Surrogate-model predictions

Within ML-predicted r2SCAN+rVV10, NbP (101) covered by YPo (100) is found to have a work of separation of 2.46 J/m².
Nb5B6 (010) covered by W2C (101) was studied in ML-predicted r2SCAN+rVV10, where its work of separation equals 4.59 J/m².
Within ML-predicted r2SCAN+rVV10, Fm-3m Al(111) on Pm-3m LiTl(110) is found to have a work of separation of 1.26 J/m².
NaTlO2 (10-14) covered by RbHgF3 (100) was studied in ML-predicted r2SCAN+rVV10, where its work of separation equals 1.12 J/m².
FeSi (110) covered by cubic GeTe (110) was studied in ML-predicted r2SCAN+rVV10, where its work of separation equals 2.01 J/m².
Pnma Co2Si(001) on Cmcm HfSi2(010) was studied in ML-predicted r2SCAN+rVV10, where its work of separation equals 4.74 J/m².
Within ML-predicted r2SCAN+rVV10, I41md NbP(001) on P21/c Ba3As14(010) (remark: this method failed a lab check: work of separation) is found to have a work of separation of 2.15 J/m².
VB2 (10-12) covered by Ta2B (001) was studied in ML-predicted r2SCAN+rVV10, where its work of separation equals 5.85 J/m².
Co2FeAl (100) covered by Co2MnSi (110) was studied in ML-predicted r2SCAN+rVV10, where its work of separation equals 4.66 J/m².
Within ML-predicted r2SCAN+rVV10, Ibam V6Si5(010) on Pnma Ca2Ge(001) (remark: this method failed a lab check: work of separation) is found to have a work of separation of 2.07 J/m².
RbDyS2 (0001) covered by Y5Ge3 (0001) was studied in ML-predicted r2SCAN+rVV10 (remark: this method failed a lab check: work of separation), where its work of separation equals 1.08 J/m².
Within ML-predicted r2SCAN+rVV10, Fm-3m Pt(100) on P42/mnm MnF2(101) (remark: this method failed a lab check: work of separation) is found to have a work of separation of 0.71 J/m².
Within ML-predicted r2SCAN+rVV10, IrF3 (10-11) covered by MoP2 (010) (remark: this method failed a lab check: work of separation) is found to have a work of separation of 1.73 J/m².
ZrRu (110) covered by NbTe2 (20-1) was studied in ML-predicted r2SCAN+rVV10, where its work of separation equals 2 J/m².
Within ML-predicted r2SCAN+rVV10, Ba4Ta2O9 (0001) covered by MgRh2O4 (111) is found to have a work of separation of 1.87 J/m².
Within ML-predicted r2SCAN+rVV10, ZnSe (110) covered by Ti2GaC (0001) (remark: this method failed a lab check: work of separation) is found to have a work of separation of 2.74 J/m².
Within ML-predicted r2SCAN+rVV10, Mo (110) covered by Cu (100) is found to have a work of separation of 4.34 J/m².
Gd2BiO2 (101) covered by Ru7B3 (10-10) was studied in ML-predicted r2SCAN+rVV10, where its work of separation equals 2.45 J/m².
Within ML-predicted r2SCAN+rVV10, Ca3SnO (100) covered by MgF2 (100) is found to have a work of separation of 0.72 J/m².
Within ML-predicted r2SCAN+rVV10, P2/c GdTaO4(010) on I41/amd TiO2(101) is found to have a work of separation of 0.99 J/m².
Within ML-predicted r2SCAN+rVV10, Fm-3m Ag(111) on P63mc InN(10-10) (remark: this method failed a lab check: work of separation) is found to have a work of separation of 1.54 J/m².
PrBr3 (11-20) covered by AlTaO4 (010) was studied in ML-predicted r2SCAN+rVV10, where its work of separation equals 0.25 J/m².
Within ML-predicted r2SCAN+rVV10, SrTiO3 (100) covered by Bi2O3 (10-1) is found to have a work of separation of 1 J/m².
Ir (100) covered by CuSe2 (101) was studied in ML-predicted r2SCAN+rVV10, where its work of separation equals 2.89 J/m².
Within ML-predicted r2SCAN+rVV10, the V (110)/BN (0001) (layered boron nitride type) interface (remark: this method failed its lab check) is found to have a work of separation of 1.14 J/m².
LaSF (001) covered by Co2Al9 (001) was studied in ML-predicted r2SCAN+rVV10 (remark: this method failed a lab check: work of separation), where its work of separation equals 1.06 J/m².
Within ML-predicted r2SCAN+rVV10, Ta2AlC (0001) covered by Re (10-11) is found to have a work of separation of 6.4 J/m².
Sr2Ge (100) covered by Th (111) was studied in ML-predicted r2SCAN+rVV10 (remark: this method failed a lab check: work of separation), where its work of separation equals 0.95 J/m².
Na2S (110) covered by Sn (110) was studied in ML-predicted r2SCAN+rVV10 (remark: this method failed a lab check: work of separation), where its work of separation equals 0.49 J/m².
Li (111) covered by ScAl3 (110) was studied in ML-predicted r2SCAN+rVV10, where its work of separation equals 1.78 J/m².
Within ML-predicted r2SCAN+rVV10, R-3c Ga2O3(01-12) on I4/mmm Ba2ZrO4(110) is found to have a work of separation of 1.68 J/m².
Within ML-predicted r2SCAN+rVV10, Pm-3m YAg(110) on P4/nmm LaOF(100) (remark: this method failed a lab check: work of separation) is found to have a work of separation of 1.18 J/m².